Surrogate-model predictions

orthorhombic ZrSi (001) deposited on body-centered tetragonal In (101)
functional: ML-predicted r²SCAN+rVV10
work of separation: 1.66 J/m²

orthorhombic Y3TaO7 (110) deposited on orthorhombic MgSiN2 (100)
functional: ML-predicted r²SCAN+rVV10
work of separation: 1.77 J/m²